Estimates, from a fitted model

# ML-estimated formation enthalpy [eV per atom]; ML-estimated thermal conductivity [W/(m K)]
TeSb -0.12 1.05
Ti0.94Nb0.06O0.0021 -0.03 13.5
SrGa₀.₅₂Ni₄.₄₈ -0.18 21.3
Cs3Bi2H9 -0.14 1.21
Rb₃Al₈Ir -0.23 13.9
Cu₀.₉Fe₀.₁O -0.86 3.95
NaVTe₂ -0.73 1.51
CeSb₃ -0.75 9.6
Hf₂Os -0.52 26.8
GeCl₂ -0.91 1.57
ZnI -0.62 2.59
KSrBr₃ -2.31 0.88
AsNO -0.47 11.8
Co2CuSn -0.01 63
RbAlH4 -0.29 2.59
O₄W -1.57 3.95
Co₂CuAl -0.22 65
HfIr₂Se₄S₂ -0.79 4.33
TiF (No. 221) -2.08 6.6
Na₃Ho₃B₄O₁₂ -3.07 2.32
Mg₇Se₄S₃ -1.62 3.70
La₂Te₅O₁₃ -1.89 1.30
Na3TbBr6 (Fm-3m) -1.98 0.69
LaSiNbBi₂O₉ -2.59 1.05
KS₂ -0.80 1.28
Al7FeO12 -3.23 9.6
Cd₀.₇Cu₀.₃AsO₅.₅H₄ -1.21 2.13
Sr₃MgH₈ -0.52 3.37
Cs₂SnF₃I₃ -1.97 0.58
Li3BAs2 -0.46 4.89
PtC₂ 0.34 51
Al₄Mg (No. 194) -0.02 96